{"compound": "orthorhombic Eu2TeO6", "space_group": "#36", "method": "ML-r2SCANh, of the electrons alone, at long wavelengths", "refractive index n": 2.00}
{"compound": "monoclinic AlVSiBO6", "space_group": "#5", "method": "ML-r2SCAN+U shifted to the HSE06 gap", "maximum theoretical PV efficiency for a 0.5-micrometer-thick absorber (direct absorption only) [%]": 0.0}
{"compound": "orthorhombic EuAl2Se4", "space_group": "#66", "system": "absolute temperature 300 K", "method": "ML-r2SCAN", "heat capacity at constant volume (Cv) [MJ/(m³ K)]": 1.43}
{"compound": "Sr3As2", "space_group": "P-3m1", "method": "ML-r2SCAN", "magnetic moment [μB per atom]": 0.000}
{"compound": "monoclinic Ga2AuS2IO", "space_group": "#13", "method": "ML-r2SCAN + spin-orbit coupling", "spin-splitting parameter α of the valence band [eV Å]": 0.0000}
{"compound": "Mg3CdTe4", "space_group": "P-1", "method": "ML-r2SCAN + spin-orbit coupling", "spin splitting of the conduction band [meV]": 0.0}
{"compound": "hexagonal Rb3In3Bi2Sb4O24", "space_group": "#186", "method": "ML-DD-r2SCANH with spin-orbit coupling", "Eg^dir − Eg (DD-r2SCANH) [eV]": 0.021}
{"compound": "rhombohedral Pb4Au3MoO14", "space_group": "#166", "method": "ML-r2SCAN", "magnetization [T]": 0.031}
{"compound": "WNFePt", "space_group": "Pca21", "method": "ML-r2SCAN", "Ranganathan–Ostoja-Starzewski anisotropy index": 0.44}
{"compound": "YNiSb", "space_group": "P63mc", "method": "ML-r2SCAN", "interband imaginary permittivity ε″ at 0.5 eV": 3.07}
{"compound": "tetragonal LaFe2In3", "space_group": "#123", "method": "ML-r2SCAN", "avg. Im ε_inter for λ from 800 to 2500 nm": 40.3}
{"compound": "orthorhombic BaCaB2O5", "space_group": "#61", "method": "ML-r2SCAN", "splitting between the lowest and second-lowest conduction bands [eV]": 0.32}
{"compound": "tetragonal Mn4AlZn3AgIr5", "space_group": "#123", "method": "ML-r2SCAN", "compressional wave velocity [km/s]": 4.80}
{"compound": "orthorhombic PtSeS", "space_group": "#19", "method": "ML-DD-r2SCANH with spin-orbit coupling", "Eg^dir − Eg (DD-r2SCANH) [eV]": 0.352}
{"compound": "orthorhombic La2CoO2Te2", "space_group": "#36", "method": "ML-r2SCAN", "vibrational contribution to the free energy at 200 K [meV per atom]": 8.5}
{"compound": "rhombohedral PdCdF6", "space_group": "#148", "method": "ML-r2SCAN", "density of states effective mass for electrons [m_0]": 8.2}